Estimates, from a fitted model

Columns: ML-estimated lattice constant [nm]; ML-estimated polycrystalline Young's modulus [GPa]
I-42m Ag2GeO4Sr = 0.6072 60
Pm-3n Nb3Fe = 0.5103 222
I4/mmm Zr2As = 0.4673 173
I4/mmm Li2MgH4 = 0.4332 71
I-4 Fe1.89Ni0.828Co0.072Pd0.21P = 0.930 172
I4/mmm Ca1.3Sm0.7CoO4 = 0.3868 168
R3c BiFe0.63Sc0.37O3 = 0.5720 120
P6/mmm MgB1.83C0.17 = 0.3198 270
Pn-3m B2Se = 0.4539 180
P-6 K9Sm2Mn3P7 = 0.919 34.6
P63/mmc HfBi = 0.4073 114
Fm-3m NiVFe2 = 0.4699 201
Fm-3 KAl6H6 = 1.068 52
P3m1 C4I9N7Nd8 = 0.5373 41.4
Pm-3m CdF3Li = 0.4164 74
I-4c2 KSn2Ir4 = 0.771 117
P4/nmm YPRuO = 0.3888 182
F-43m Tb4NiF = 1.100 65
I4cm Ba5Ga3F19 = 0.802 67
P-6 Ho2K3Ni9As7 = 0.736 97
P-6c2 SrGe3CO9 = 0.795 103
I41/amd Mn2.3Zn0.7O4 = 0.5764 158
P31c HoSrCo4O7 = 0.722 112
Fm-3m DyP0.17As0.83 = 0.6126 135
Fm-3m RhCo2In = 0.4903 147
I4/mmm HoN0.1Sb0.9Zr = 0.4253 111
R-3m Cs2Na0.8K0.2NiF6 = 0.702 42.5
P4/mmm MnPt0.1Ir0.9 = 0.3129 329
I-42d LiInSe2O6 = 0.795 57
Im-3 Ni0.21Sb3Co0.79 = 0.918 139
P-3c1 Sr6.03Ba0.97Co6O18 = 0.5895 143
P63 La3BTeO9 = 0.906 116